Machine-learning estimates, not calculations

Within ML-r2SCAN+rVV10, cubic ScS(100)/rhombohedral SbI3(10-11) (remark: this method failed a lab check: work of separation) is found to have a work of separation W_sep of 0.8 J/m^2.
P63/mmc AuSn(10-11) on I-4 BPO4(100) was studied in ML-r2SCAN+rVV10 (remark: this method failed a lab check: work of separation), where its work of separation W_sep equals 0.3 J/m^2.
Within ML-r2SCAN+rVV10, hexagonal TlInS2(0001)/monoclinic HfO2(10-1) is found to have a work of separation W_sep of 0.3 J/m^2.
Within ML-r2SCAN+rVV10, C49 ZrSi2(001)/tetragonal FePt(001) is found to have a work of separation W_sep of 4.3 J/m^2.
Within ML-r2SCAN+rVV10, monoclinic TaSb2(20-1)/hexagonal Ti(10-10) is found to have a work of separation W_sep of 3.3 J/m^2.
Fm-3m ScS(100) on P42/ncm AuBr(001) was studied in ML-r2SCAN+rVV10 (remark: this method failed a lab check: work of separation), where its work of separation W_sep equals 0.5 J/m^2.
Fm-3m ZrN(100) on Pm-3m HoMg(100) was studied in ML-r2SCAN+rVV10, where its work of separation W_sep equals 2.1 J/m^2.
Within ML-r2SCAN+rVV10, hexagonal LaCu2(10-10)/bcc Na(111) is found to have a work of separation W_sep of 1.4 J/m^2.
fluorite-type PtIn2(110)/monoclinic Ga4GeO8(001) was studied in ML-r2SCAN+rVV10 (remark: this method failed a lab check: work of separation), where its work of separation W_sep equals 1.3 J/m^2.
R-3m SnSb2Te4(0001) on R-3 YI3(0001) was studied in ML-r2SCAN+rVV10, where its work of separation W_sep equals 0.2 J/m^2.
tetragonal MoSi2(101)/C15 MgCu2(111) was studied in ML-r2SCAN+rVV10, where its work of separation W_sep equals 3.4 J/m^2.
Within ML-r2SCAN+rVV10, tetragonal SnO2(110)/cubic ScF3(110) is found to have a work of separation W_sep of 1.5 J/m^2.
N-terminated Ti3AlN(001) covered by Li(110) was studied in ML-r2SCAN+rVV10 (remark: this method has passed no lab check, and failed one on pairs that react), where its work of separation W_sep equals 1.6 J/m^2.
Within ML-r2SCAN+rVV10, AlF3(11−20) covered by Tl(0001) (remark: this method failed a lab check: a work of adhesion's change between two substrates) is found to have a work of separation W_sep of 0.3 J/m^2.
tetragonal BaCu2O2(100)/columbite MgNb2O6(100) was studied in ML-r2SCAN+rVV10, where its work of separation W_sep equals 1.7 J/m^2.
TaC(110) covered by Pt(111) was studied in ML-r2SCAN+rVV10 (remark: this method has passed no lab check, and failed one on pairs that react), where its work of separation W_sep equals 5.3 J/m^2.
I41md NbP(001) on Pna21 MgGeN2(100) was studied in ML-r2SCAN+rVV10 (remark: this method failed a lab check: work of separation), where its work of separation W_sep equals 3 J/m^2.
Be(0001) on LaPO4(001) (monazite structure) was studied in ML-r2SCAN+rVV10 (remark: this method failed a lab check: a work of adhesion's change between two substrates), where its work of separation W_sep equals 0.7 J/m^2.
P4/mmm NbRu(101) on Pm-3m KMgH3(110) was studied in ML-r2SCAN+rVV10 (remark: this method failed a lab check: work of separation), where its work of separation W_sep equals 1.9 J/m^2.
Cmcm LaRh(001) on Pnma MoO3(100) was studied in ML-r2SCAN+rVV10 (remark: this method failed a lab check: work of separation), where its work of separation W_sep equals 2.8 J/m^2.
Within ML-r2SCAN+rVV10, CsCl-type LiTl(100)/rhombohedral AlF3(01-12) (remark: this method failed a lab check: work of separation) is found to have a work of separation W_sep of 0.9 J/m^2.
Within ML-r2SCAN+rVV10, P63/mmc Pt2Si3(0001) on R-3m NaErS2(0001) (remark: this method failed a lab check: work of separation) is found to have a work of separation W_sep of 1 J/m^2.
rhombohedral Zr3O(0001)/ilmenite-type CaSnO3(0001) was studied in ML-r2SCAN+rVV10 (remark: this method failed a lab check: work of separation), where its work of separation W_sep equals 2.2 J/m^2.
Within ML-r2SCAN+rVV10, fcc Au(110)/orthorhombic NiGe(001) is found to have a work of separation W_sep of 2.3 J/m^2.
orthorhombic Ag3PS4(100)/α-ThSiO4(100) was studied in ML-r2SCAN+rVV10, where its work of separation W_sep equals 0.7 J/m^2.
MoC(10−11) covered by Fe(110) was studied in ML-r2SCAN+rVV10 (remark: this method has passed no lab check, and failed one on pairs that react), where its work of separation W_sep equals 4.3 J/m^2.
trigonal SrMg2Sb2(10-11)/cubic ScPtSb(100) was studied in ML-r2SCAN+rVV10, where its work of separation W_sep equals 1.1 J/m^2.
cubic HfO2(111)/zircon-type TbPO4(100) was studied in ML-r2SCAN+rVV10, where its work of separation W_sep equals 1.4 J/m^2.
pyrite-type RuTe2(110)/cubic CeO2(110) was studied in ML-r2SCAN+rVV10, where its work of separation W_sep equals 0.8 J/m^2.
Within ML-r2SCAN+rVV10, cubic InP(100)/tetragonal BaO2(001) is found to have a work of separation W_sep of 0.5 J/m^2.
Within ML-r2SCAN+rVV10, cubic GaN(110)/β-Mg2Si(110) is found to have a work of separation W_sep of 2.3 J/m^2.
Within ML-r2SCAN+rVV10, trigonal GaPO4(10-10)/tetragonal ZnF2(100) is found to have a work of separation W_sep of 0.9 J/m^2.